# ML estimates for known or invented materials (not simulated directly)

We ran ML-DFT (r2SCAN) on Cu<sub>5</sub>Si<sub>2</sub> (No. 66) and found that its interband imaginary permittivity ε″ at 1.25 eV is 18. We ran ML-r2SCAN+U+rVV10 shifted to the HSE06 gap on Cs2Rb2BeBr3Cl3 (P21/c) and found that its birefringence Δn at long wavelengths is 0.009.